# Properties predicted by machine learning

With ML-r2SCAN with HSE06 band edges, we obtain for Nb on Sc's site in LaScO3 in P63cm (in the growth that favours it most) (remark: further charges may be stable) a formation energy at the VBM for charge state +2 of -5.75 eV.
Calculations on a N vacancy in MgGa₂GeN₄ in I-42m, tetragonal (in the growth that favours it most) with ML-r2SCAN with HSE06 band edges (remark: further charges may be stable) yield a formation energy at the VBM for charge state +2 of -0.38 eV.
With ML-r2SCAN+rVV10 with HSE06 band edges, we obtain for interstitial Se in ordered CdSe₀.₅Te₀.₅ in P-4m2, tetragonal (in the growth that favours it most) (remark: further charges may be stable) a formation energy at the VBM for charge state +2 of 1.48 eV.
With ML-r2SCAN+rVV10 with HSE06 band edges, we obtain for Se on the Zn site in Ca₃ZnSe₄ in Pmn2₁, orthorhombic (in the growth that favours it most) (remark: further charges may be stable) a formation energy at the VBM for charge state +2 of 0.09 eV.
Calculations on Ta on Mo's site in Mo2O4(P2O7) in Pnma (in the growth that favours it most) with ML-r2SCAN with HSE06 band edges (remark: further charges may be stable) yield a formation energy at the VBM for charge state +2 of 0.36 eV.
Calculations on interstitial B in MgB₂C₂ in Cmce, orthorhombic (in the growth that favours it most) with ML-r2SCAN with HSE06 band edges (remark: further charges may be stable) yield a formation energy at the VBM for charge state +2 of 1.98 eV.
Calculations on a Fe-for-Mg substitution in Mg₆SeS₅ in C2/m, monoclinic (in the growth that favours it most) with ML-r2SCAN with HSE06 band edges (remark: further charges may be stable) yield a formation energy at the VBM for charge state +2 of -0.83 eV.
Calculations on interstitial S in LiZn2InS4 in I-4 (in the growth that favours it most) with ML-r2SCAN+rVV10 with HSE06 band edges (remark: further charges may be stable) yield a formation energy at the VBM for charge state +2 of 0.84 eV.